A fitted model's guesses for possibly hypothetical materials (not simulated directly)

ML-HSE06+D3 gives CsAlSn2S4 (P21) a volumetric mass density of 3.88 g/cm3. ML-r2SCAN predicts that monoclinic Zr$_3$Pt$_2$Al$_4$ intermetallic (C2/m) has a volumetric mass density of 8.02 g/cm3. ML-r2SCAN gives tetragonal MgZrIn$_2$ intermetallic (I4/mmm) a volumetric mass density of 6.61 g/cm3. ML-r2SCAN gives orthorhombic NaZn$_2$FeO$_4$ (sodium zinc iron oxide) (Pmn2$_1$) a volumetric mass density of 4.58 g/cm3.